Machine-learning estimates, not calculations

The (F<sub>O</sub> + Ni<sub>Al</sub>) complex in alpha-Al<sub>2</sub>O<sub>3</sub> was studied in surrogate HSE, where its E<sub>bind</sub> ((F<sub>O</sub>–Ni<sub>Al</sub>)<sup>+</sup> formed from F<sub>O</sub><sup>+</sup> + Ni<sub>Al</sub><sup>0</sup>, positive = bound) equals 0.27 eV. The (Cl<sub>i</sub> + Fe<sub>i</sub>) complex in diamond cubic Si was studied in estimated HSE, where its E<sub>bind</sub> (neutral pair from neutral constituents, positive = bound) equals 0.7 eV. Within surrogate HSE, the (Cu<sub>Ti</sub> + Zr<sub>Sr</sub>) complex in antiferrodistortive SrTiO<sub>3</sub> is found to have an E<sub>bind</sub> ((Cu<sub>Ti</sub>–Zr<sub>Sr</sub>)<sup>+</sup> formed from Cu<sub>Ti</sub><sup>-</sup> + Zr<sub>Sr</sub><sup>2+</sup>, positive = bound) of 0.34 eV. Within surrogate HSE, Cl on O's site next to interstitial Fe in monoclinic ZrO2 [P21/c] is found to have an E<sub>bind</sub> ((Cl<sub>O</sub>–Fe<sub>i</sub>)<sup>5+</sup> formed from Cl<sub>O</sub><sup>2+</sup> + Fe<sub>i</sub><sup>3+</sup>, positive = bound) of -0.65 eV. The (Be<sub>Cd</sub> + Mg<sub>Cd</sub>) complex in zinc blende CdTe [F-43m, no. 216] was studied in ML-predicted HSE, where its E<sub>bind</sub> (neutral pair from neutral constituents, positive = bound) equals 0.06 eV. The (As<sub>B</sub> + Be<sub>B</sub>) complex in hexagonal BN was studied in ML-estimated HSE, where its E<sub>bind</sub> ((As<sub>B</sub>–Be<sub>B</sub>)<sup>0</sup> formed from As<sub>B</sub><sup>+</sup> + Be<sub>B</sub><sup>-</sup>, positive = bound) equals 1.12 eV. Within ML-HSE, the (Cr<sub>i</sub> + N<sub>i</sub>) complex in cubic ZnS is found to have an E<sub>bind</sub> ((Cr<sub>i</sub>–N<sub>i</sub>)<sup>-</sup> formed from Cr<sub>i</sub><sup>0</sup> + N<sub>i</sub><sup>-</sup>, positive = bound) of 0.75 eV. The (Sr<sub>Si</sub> + Ta<sub>Si</sub>) complex in beta-Si<sub>3</sub>N<sub>4</sub> was studied in ML-HSE, where its E<sub>bind</sub> (neutral pair from neutral constituents, positive = bound) equals 3.44 eV.